Lu3Ta on amorphous ZrO2; ML-DFT-r2SCAN (remark: a learned potential made the glass); work of separation W_sep without relaxation: 4.73 J/m²